Within ML-DFT-r2SCAN, the (001) surface of cobalt gallium germanide CoGaGe in No. 129 is found to have a vacuum work function of 4.5 eV.
The (100) surface of intermetallic RhGa2 in No. 62 was studied in ML-DFT-r2SCAN, where its vacuum work function equals 4.5 eV.
The (001) surface of W2Ga in P42/mnm was studied in ML-DFT-r2SCAN, where its vacuum work function equals 4.4 eV.
Within ML-DFT-r2SCAN, the (10-14) surface of VFe3Si2 in P-3m1 is found to have a vacuum work function of 4.7 eV.
Within ML-DFT-r2SCAN, the (001) surface of molybdenum cobalt boride Mo3CoB3 in No. 63 is found to have a vacuum work function of 4.5 eV.
Within ML-DFT-r2SCAN, the (10-17) surface of intermetallic NiAu2Bi4 in No. 166 is found to have a vacuum work function of 4.2 eV.
The (11-22) surface of intermetallic SrGa2 in No. 191 was studied in ML-DFT-r2SCAN, where its vacuum work function equals 3.3 eV.
The (105) surface of U5As4Se in No. 71 was studied in ML-r²SCAN+rVV10, where its vacuum work function equals 3.3 eV.
Within ML-DFT-r2SCAN, the (0001) surface of Sc2Mg2N in R-3m is found to have a vacuum work function of 4.0 eV.
Within ML-DFT-r2SCAN, the (0001) surface of Sr2Al6Ni4Ge3Os9 in No. 164 is found to have a vacuum work function of 2.4 eV.
Within ML-DFT-r2SCAN, the (011) surface of intermetallic SrNi2Cd in No. 51 is found to have a vacuum work function of 3.0 eV.
The (110) surface of Ni2Be6Si in I41/amd was studied in ML-DFT-r2SCAN, where its vacuum work function equals 4.9 eV.
Within ML-DFT-r2SCAN, the (211) surface of silver gold germanide AgAu4Ge in No. 38 is found to have a vacuum work function of 4.8 eV.
Within ML-DFT-r2SCAN, the (010) surface of lanthanum zirconium nitride La3ZrN4 in No. 15 is found to have a vacuum work function of 1.8 eV.
Within ML-r²SCAN+rVV10, the (110) surface of La6P2Se3O in No. 15 is found to have a vacuum work function of 3.0 eV.
The (01-12) surface of strontium indium germanide Sr2In6Ge3 in No. 167 was studied in ML-DFT-r2SCAN, where its vacuum work function equals 3.6 eV.